Q: What does ML-r2SCAN+rVV10 give for amorphous germanium-selenium-sulfur (22 at.% Ge, 61 at.% Se and 17 at.% S) (remark: a learned potential made the glass)?
A: The Young modulus is 12.4 GPa.

Task: estimate the ML-r2SCAN+rVV10 result for a-(Hf0.46Zr0.34Si0.2)O2 (remark: a learned potential made the glass).
Answer: Young modulus 125 GPa